Surrogate-model predictions

| Compound | Method | Remark | Ideal work of separation [J/m2] |
|---|---|---|---|
| cubic Ag(100) on an orthorhombic Cu3Al(001) substrate | ML-predicted r2SCAN+rVV10 | - | 2.2 |
| P42/nmc HfO2(100) on P-3m1 Ba3MgNb2O9(11-20) | ML-predicted r2SCAN+rVV10 | - | 1.8 |
| hexagonal MoC(11-20) on a rhombohedral LaCuO3(11-20) substrate | ML-predicted r2SCAN+rVV10 | - | 3.9 |
| hexagonal MoC(10-11) on a cubic ScS(100) substrate | ML-predicted r2SCAN+rVV10 | - | 2.7 |
| Na(110)/PtSi(111) stack | ML-predicted r2SCAN+rVV10 | this method has passed no lab check, and failed one on pairs that react | 1.7 |
| cubic YAg(111) on a cubic GaSb(111)A substrate | ML-predicted r2SCAN+rVV10 | this method failed a lab check: work of separation | 2.2 |
| Cu(001) on YVO4(110) (zircon structure) | ML-predicted r2SCAN+rVV10 | this method failed a lab check: a work of adhesion's change between two substrates | 0.8 |
| P4132 Ta3Al2C(100) on I-42m Zr3GeO8(001) | ML-predicted r2SCAN+rVV10 | this method failed a lab check: work of separation | 2.5 |
| Fd-3m C(100) on Fm-3m Xe(111) | ML-predicted r2SCAN+rVV10 | - | 0.5 |
| cubic Rh(110) on a tetragonal ZrSiS(001) substrate | ML-predicted r2SCAN+rVV10 | - | 2.2 |
| orthorhombic Pt3Ge2(001) on a tetragonal TiAl3(101) substrate | ML-predicted r2SCAN+rVV10 | - | 2.9 |
| Pm-3n Nb3Pt(110) on Fm-3m AcH2(110) | ML-predicted r2SCAN+rVV10 | - | 2.3 |
| cubic Mo3Ga(100) on an orthorhombic SrY2O4(001) substrate | ML-predicted r2SCAN+rVV10 | this method failed a lab check: work of separation | 1.7 |
| cubic SrPd2(110) on a cubic LaRu2(100) substrate | ML-predicted r2SCAN+rVV10 | - | 2.6 |
| cubic YPt3(100) on a cubic Co2FeAl(110) substrate | ML-predicted r2SCAN+rVV10 | - | 4.1 |
| hexagonal Zr(0001) on a hexagonal TaSi2(0001) substrate | ML-predicted r2SCAN+rVV10 | - | 4.4 |
| Mg(0001)/VB(111) stack | ML-predicted r2SCAN+rVV10 | this method has passed no lab check, and failed one on pairs that react | 2.4 |
| cubic NbC(100) on a tetragonal Ta2Se(001) substrate | ML-predicted r2SCAN+rVV10 | - | 0.7 |
| Pm-3m LaB6(111) on Pm-3m HoHg(111) | ML-predicted r2SCAN+rVV10 | - | 2 |
| cubic Xe(100) on an orthorhombic OsSb2(010) substrate | ML-predicted r2SCAN+rVV10 | - | 0.2 |
| tetragonal Sn(110) on a rhombohedral Ca2Pt3O8(0001) substrate | ML-predicted r2SCAN+rVV10 | this method failed a lab check: work of separation | 1.1 |
| Pa-3 PdAs2(111) on Pm-3m FeRh(111) | ML-predicted r2SCAN+rVV10 | - | 3.3 |
| P213 CoSi(100) on I-42d CdSiAs2(101) | ML-predicted r2SCAN+rVV10 | this method failed a lab check: work of separation | 1.2 |
| hexagonal Nb3S4(10-10) on a hexagonal La(0001) substrate | ML-predicted r2SCAN+rVV10 | - | 2.2 |
| tetragonal TiSb2(110) on a cubic FeCo(110) substrate | ML-predicted r2SCAN+rVV10 | - | 3.1 |
| hexagonal TaSi2(0001) on a hexagonal LaCu2(0001) substrate | ML-predicted r2SCAN+rVV10 | - | 3.6 |
| monoclinic TaSe3(10-1) on an orthorhombic Fe3Al2Si4(001) substrate | ML-predicted r2SCAN+rVV10 | - | 1.6 |
| Pm-3m Sc3InN(111) on P63/mmc Hf(0001) | ML-predicted r2SCAN+rVV10 | - | 4.1 |
| SiO2(100) [P41212] on a cubic PrN(100) substrate | ML-predicted r2SCAN+rVV10 | - | 2.2 |
| cubic Ag(100) on an orthorhombic AlTaO4(010) substrate | ML-predicted r2SCAN+rVV10 | this method failed a lab check: work of separation | 0.8 |
| Fe(110)/C54-type TiSi2(111) stack | ML-predicted r2SCAN+rVV10 | this method has passed no lab check, and failed one on pairs that react | 4.1 |
| Pmmn CuTe(001) on Cmcm Hf3AlN(001) | ML-predicted r2SCAN+rVV10 | - | 1.7 |